Hg0.3125Zn0.6875Se/Ge0.875Sn0.125 on InP(001) by ML-HSE06 + spin-orbit coupling (remark: this method failed a lab check) => electron barrier from the first layer into the second 0.01 eV
Ca₂₃Hf₄TaAl₂O₃₅ (Cmmm, no. 65), (311) surface plane by ML-r²SCAN => ionization energy 2.33 eV